Estimates, from a fitted model

Columns: ML-estimated bulk modulus B [GPa]; ML-estimated atomic volume Ω [Å³]; ML-estimated linear thermal expansion coefficient [ppm/K]
Fe2Cu0.94Ni0.06Ge2 | 140 13.3 14.5
Bi0.19Sb1.81Te3 | 37.3 32 16.7
VB4 [Pnnm, No. 58] | 236 7.7 6.4
antimony(V) fluoride | 14.2 15.1 26.0
Ni2Mo3C0.68N0.32 | 331 12.1 8.1
LaCr0.94Fe0.06S3 [Pnma, No. 62] | 93 19.6 12.5
Al1.02Co1.98O4 | 225 9.5 8.2
Zn0.7104Co0.0296Mn0.18Mg0.08Al2O4 | 210 9.6 6.6
Ti3Mn6Fe4Si8Ge | 172 12.6 11.4
Ca2BaReF13 | 39.2 14.4 18.3
ZnHO2 | 54 10.3 11.5
Mo0.3Ru0.7 | 297 14.1 7.4
LiAlSi3O8 [I4/m, No. 87] | 83 12.5 6.4
ZrNbAlN | 175 14.9 8.0
TiHfInO | 145 15.6 10.6
Mo3In7 | 101 21 12.1
KPdCl3 | 19.3 25 30.3
Pd0.05Ag0.95I | 25.2 33 20.1
Zr6AlSiC4 | 156 15.2 8.2
Ti6SiAgC4 | 176 12.3 9.9
Y0.01Gd0.99Rh3Si0.35 | 168 16.3 10.3
CsKO | 24.6 26 28.6
LiSc0.97Cr0.03SiO4 | 132 10.7 8.3
Zn0.96Mn0.04S | 77 19.9 6.7